# Estimates from a network trained on simulations for real and hypothetical materials (not simulated directly)

[ML-r²SCAN] Ba3 F9 Mn3 P4 Tl1 [I4_1/a, #88]: largest site-resolved magnetic moment = 3.85 μB
[ML-r2SCAN+U+rVV10 shifted to the HSE06 gap] F7 Hg2 Tl3 [Cmmm, #65]: direct-transition absorption onset at α = 1 × 10⁴ cm⁻¹ = 3.78 eV
[ML-r2SCAN+U] monoclinic lanthanum nickel manganese oxide: E(lowest non-FM order) − E(FM) = 22 meV per magnetic atom
[ML-r2SCAN+rVV10 shifted to the HSE06 gap] CuPaCa2S5 [P1]: birefringence Δn at 589 nm = 0.38